| crystal | symmetry | method | ρλ along the worst axis [×10⁻¹⁶ Ω m²] |
|---|---|---|---|
| Hf₂Ti₄Y₃ | C2/m | ML-DFT-r2SCAN | 39.7 |
| Mg₅PdPt₆ | Immm | ML-DFT-r2SCAN | 17.6 |
| Pr₂InGe₂ | P4/mbm | ML-DFT-r2SCAN | 27.1 |
| Ti₆VRh₅ | Immm | ML-DFT-r2SCAN | 21.1 |